Surrogate-model predictions

{"compound": "BaCu₂Se₂ (100) [Pnma] deposited on InGaN₂ (010) [Pmc2₁] [wurtzite (10-10)]", "method": "ML-estimated r2SCAN+rVV10", "work of separation [J m⁻²]": 1.87}
{"compound": "NdZn (100) [Pm-3m] deposited on Nb₄N₅ (100) [I4/m]", "method": "ML-estimated r2SCAN+rVV10", "work of separation [J m⁻²]": 2.88}
{"compound": "SrHg (100) [Pm-3m] deposited on TiSi₂ (001) [Fddd]", "method": "ML-estimated r2SCAN+rVV10", "work of separation [J m⁻²]": 1.61}
{"compound": "TaTe₄ (100) [P4/mcc] deposited on TaAs₂ (20-1) [C2/m]", "method": "ML-estimated r2SCAN+rVV10", "work of separation [J m⁻²]": 0.64}